About these data: all values are estimated by a machine-learned model of the named method and are neither calculated nor measured. Some random noise has been added.

If ML-estimated HSE is used for C on Si's site next to interstitial N in diamond cubic Si (Fd-3m), the resulting binding energy (positive if they attract) (between neutral defects) is 0.9 eV.
For the interstitial trapping energy for the vacancy-centred BiV cluster in Si-I with interstitial Ru attached (remark: all defects neutral), the ML-estimated HSE value is 2.9 eV.
What does ML-estimated HSE give for the binding energy E_b (energy cost of separating the pair) for neutral pair from neutral constituents of vanadium in an interstitial position neighboring substitutional Y on the Si site in zinc-blende SiGe (ordered arrangement of the alloy atoms)? about 2.0 eV.
Within the ML-estimated HSE approximation, the incremental binding energy (separate cluster and interstitial minus the combined complex, all neutral) for F at an interstitial site held at a single Be2V defect in diamond cubic Si takes the value about 3.02 eV.
We consider Na on Ge's site next to vanadium on Ge's site in zinc-blende SiGe (F-43m, an ordered alloy), for which the ML-estimated HSE binding energy (positive if they attract) (between neutral defects) is about 1.48 eV.
Based on ML-estimated HSE, the binding energy (positive if they attract) (between neutral defects) for the (F(i) + F(i)) complex in diamond-cubic Ge (Fd-3m) is estimated at about 0.9 eV.
With ML-estimated HSE, the incremental binding energy (separate cluster and interstitial minus the combined complex, all neutral) for Ru at an interstitial site added to a cluster of one Zn substituted next to a vacancy in Si-I is 3.72 eV.
If ML-estimated HSE is used for a vacant site bordered by four Sn in substitutional positions in germanium with interstitial Nb attached (remark: all defects neutral), the resulting interstitial trapping energy is 2.3 eV.
ML-estimated HSE puts the binding energy (positive if they attract) (between neutral defects) for the complex formed by interstitial Ni and a Se substitutional in Si at about 0.7 eV.
At the ML-estimated HSE level, the binding energy (positive if they attract) (between neutral defects) for the (Ga_Ge–Na_i) defect complex in germanium (Ge) is 1.5 eV.
We report the ML-estimated HSE binding energy (positive if they attract) (between neutral defects) for the chromium-nickel pair (Cr_Ge–Ni_i) in zinc-blende GeSi (F-43m, #216, long-range-ordered alloy) as about 1.53 eV.
For an extra C atom between lattice sites bound to a single Al4V defect in diamond-cubic germanium (#227), ML-estimated HSE gives the trap binding energy (last interstitial only, all species neutral, positive if trapped) as 6.1 eV.
Note that the ML-estimated HSE interstitial trapping energy for a vacant site bordered by one Sn in substitutional positions in diamond cubic silicon after capturing a single Cu interstitial (remark: all defects neutral) is 2.7 eV.
